Estimates, from a fitted model

# ML-estimated Debye temperature θ_D [kelvin]; ML-estimated enthalpy of formation from the elements [eV/atom]
cubic BaAu₁₃ (space group Fm3̄c) is 155 -0.13
PrCu₄Al₈ is 459 -0.32
YbCdPPtAu is 188 -0.81
cubic Sn₀.₉₅Ge₀.₀₅ (space group Fd3̄m) is 212 0.00
Zr₄Mg(SiS₃)₂ is 441 -1.57
NdMo₂Si₂C is 417 -0.51
orthorhombic MgO₃Rh (space group Pnma) is 547 -1.75
SnZrTe4 is 170 -0.65